Estimates, from a fitted model

For each compound: ML-estimated electron affinity EA [eV]; ML-estimated formation enthalpy [eV/atom]; ML-estimated volume modulus [GPa]; ML-estimated melting point [K]; ML-estimated atomic volume [Å³/atom]
Zn₁.₄Sn₀.₆N₂ (zinc tin nitride): 4.3 -0.13 144 1579 12.57
CsTi₃HgS₃N₃: 3.4 -1.22 55 1369 19.30
CaMgSe2: 2.5 -1.89 54 1814 23.5
Sn₀.₅Ge₀.₅S: 3.8 -0.46 39.6 919 22.6
HfP₂S₆: 3.9 -0.80 14.0 1006 25.4
Zn₁.₃Sn₀.₇N₂ (zinc tin nitride) (P6₃mc): 4.3 -0.14 141 1615 12.73
germanium monoxide (GeO): 3.7 -1.41 39.6 1023 15.04
AgIn0.9Au0.1S2: 5.0 -0.49 53 1155 23.3
RbPrGeS₄ (P2₁): 2.8 -1.49 24.6 1287 26.9
Rb₀.₈₅K₀.₁₅Cl (rubidium potassium chloride): 0.38 -2.25 16.9 924 35.3
Al₅Ga₆As₁₁ (aluminum gallium arsenide): 4.0 -0.51 75 1507 22.6
NbSnH5Se2Cl3: 3.8 -0.61 15.4 491 18.99
Cs₃P₀.₅Sb₀.₅: 0.61 -0.47 13.1 788 45.8
BaNi₂GeO₄: 2.7 -1.83 93 1651 13.50
CoCuSnH6Cl3: 3.4 -0.40 21.1 465 14.11
Pd₂C₃N₄H₅OCl: 3.7 -0.11 17.1 492 12.50
Sb₃N₅: 3.9 0.45 59 947 14.94
HgH6NOCl3: 3.7 -0.72 18.0 448 13.65
SiBr3H6CN: 2.4 -0.55 9.5 402 16.31
CsCu: 1.7 0.10 8.4 566 41.7
Sn₀.₉Pt₀.₁H₅OI₃N₂: 4.0 -0.50 13.3 559 19.37
RbCuC₃S₃N₃: 3.1 -0.01 14.4 544 20.2
Fe₀.₅Xe₀.₅: 2.3 -0.03 27.5 768 25.4